Q: What does ML-r2SCAN+U give for La$_3$MoO$_7$ (P2$_1$2$_1$2$_1$)?
A: The elastic constant (C11) is 190 GPa.